ML-r2SCAN meta-GGA predicts that a (010) slab of intermetallic MnFeZn₂ (P2₁, #4) has a vacuum work function of 4.44 eV.

ML-r2SCAN meta-GGA predicts that Hf₃GeO₂ (R-3m, #166) has a modulus of rigidity (G) of 88 GPa.

ML-r2SCAN with hybrid band edges gives a film of amorphous La₀.₈Ca₀.₂O₁.₄ on 4H-SiC (remark: a learned potential made the glass; this method failed a lab check) a conduction-edge offset (barrier for electrons) of -0.13 eV.

ML-r2SCAN meta-GGA gives Co5ZnB2 (I4/mcm) a r2SCAN plasma frequency of 3.24 eV.

ML-r2SCAN+rVV10 with HSE06 band edges predicts that F incorporated on the Se sublattice in Ga₂MgSe₄ (gallium magnesium selenide) (Fd-3m, #227) (remark: further charges may be stable) has a transition level ε(0/+) measured from the VBM of 1.47 eV.

an ML model of a learned potential gives non-crystalline Si₀.₃₁Te₀.₆₉ a density (d) of 4.30 g cm⁻³.

an ML model of a dielectric-dependent hybrid + spin-orbit coupling gives the KSbO₃/AgTaO₃ heterojunction, strained to BaZrO₃ (001) (remark: this method failed a lab check) a ΔE_c (AgTaO₃ relative to KSbO₃) of 2.40 eV.

ML-r2SCAN meta-GGA predicts that a crystalline CrAlN₂/amorphous Al₂O₃ stack, interfacial oxygen 4.5 nm⁻² (remark: a learned potential made the glass; this method failed a lab check) has an effective work function of 5.02 eV.

ML-r2SCAN+rVV10 gives RaCa₃Ti₄O₁₂ (radium calcium titanium oxide) (I4mm, #107) a m_h* of 1.72 mₑ.

ML-r2SCAN meta-GGA gives Pa₂HfSiN₂ (P6₃/mmc, #194) a ΔE_f of -1.35 eV atom⁻¹.

ML-r2SCAN meta-GGA predicts that BaSrMgAsP (Cmc2₁, #36) (at 300 K) has an isotopically pure lattice thermal conductivity of 2.49 W/mK.

ML-HSE06 + spin-orbit coupling gives the InGaP (In content 93.75%)/AlAs heterojunction, strained to In₀.₄₉Ga₀.₅₁As (110) (remark: this method failed a lab check) a ΔE_c (AlAs relative to In₀.₉₃₇₅Ga₀.₀₆₂₅P) of 0.46 eV.